Within ML-r²SCAN with HSE06's shift, a-Si$_{0.64}$Al$_{0.3}$Ba$_{0.06}$O$_x$N$_y$ (N/(N+O) = 0.07) (remark: a learned potential made the glass; this method failed a lab check) is found to have an estimated E$_{Tauc}$ of 6.23 eV. Within ML-r²SCAN with HSE06's shift, a-La$_{0.67}$Ta$_{0.33}$O$_{1.83}$ (remark: a learned potential made the glass; this method failed a lab check) is found to have an estimated E$_{Tauc}$ of 5.14 eV. Within ML-r²SCAN with HSE06's shift, amorphous Ga11S77Se12 (remark: a learned potential made the glass; this method failed a lab check) is found to have an estimated E$_{Tauc}$ of 1.92 eV. Within ML-r²SCAN with HSE06's shift, a-As$_{32}$Ge$_{27}$Sb$_{19}$Te$_{22}$ (remark: a learned potential made the glass; this method failed a lab check) is found to have an estimated E$_{Tauc}$ of 0.38 eV. Within ML-r²SCAN with HSE06's shift, amorphous Ta70Bi26Ti4 oxide (remark: a learned potential made the glass; this method failed a lab check) is found to have an estimated E$_{Tauc}$ of 4.27 eV. Within ML-r²SCAN with HSE06's shift, a-La$_{0.93}$Lu$_{0.07}$O$_x$N$_y$ (N/(N+O) = 0.37) (remark: a learned potential made the glass; this method failed a lab check) is found to have an estimated E$_{Tauc}$ of 2.77 eV. Within ML-r²SCAN with HSE06's shift, amorphous Al86Mo14 oxynitride with 59% N (remark: a learned potential made the glass; this method failed a lab check) is found to have an estimated E$_{Tauc}$ of 3.36 eV. Within ML-r²SCAN with HSE06's shift, a-Ge$_{33}$Sb$_{29}$Te$_{38}$ (remark: a learned potential made the glass; this method failed a lab check) is found to have an estimated E$_{Tauc}$ of 0.33 eV. Within ML-r²SCAN with HSE06's shift, a-Ta$_{0.6}$Pb$_{0.27}$Ti$_{0.13}$O$_{2.03}$ (remark: a learned potential made the glass; this method failed a lab check) is found to have an estimated E$_{Tauc}$ of 4.14 eV. Within ML-r²SCAN with HSE06's shift, a-Mg$_{0.57}$Zr$_{0.43}$O$_{1.43}$ (remark: a learned potential made the glass; this method failed a lab check) is found to have an estimated E$_{Tauc}$ of 5.31 eV. Within ML-r²SCAN with HSE06's shift, amorphous Co71Bi16Hf13 oxide (remark: a learned potential made the glass; this method failed a lab check) is found to have an estimated E$_{Tauc}$ of 3.73 eV. a-Se$_{68}$Te$_{32}$ was studied in ML-r²SCAN with HSE06's shift (remark: a learned potential made the glass; this method failed a lab check), where its estimated E$_{Tauc}$ equals 0.92 eV.